formula; theory; remark; gate electrode EWF [eV]
crystalline NiRu on amorphous HfSiO4; ML-r2SCAN; "a learned potential made the glass; this method failed a lab check"; 4.88
RhZn on top of a-HfO2; ML-r2SCAN; "a learned potential made the glass; this method failed a lab check"; 4.12